Estimated by a model fitted to DFT

Formula  Space group  Case  Functional  Remark  Result
baddeleyite-type HfO2  -  W_Hf substitutional defect with Si occupying one O site as its nearest neighbour  ML-predicted HSE06  shallow levels aren't counted  transition level above valence band (+4/+2) 2.27 eV
low quartz (SiO2)  -  Na_Si-Sn_Si complex  ML-predicted HSE06  shallow levels aren't counted  transition level above valence band (-1/-2) 3.73 eV
α-Al2O3  R-3c  single Al atom replacing O with one Sn atom in place of a host Al atom as its nearest neighbour  ML-HSE06  shallow levels aren't counted  transition level above valence band (-1/-2) 6.47 eV